ML estimates for real and hypothetical materials (not calculations):

- Y-Fe-Ag-Ir compound Y<sub>9</sub>FeAg<sub>2</sub>Ir<sub>3</sub> [Pm-3m]: ML-r²SCAN d ln M/d ln V 1.74
- Y3Co2Sn2Rh2F2 [P63mc]: ML-r²SCAN d ln M/d ln V 0.97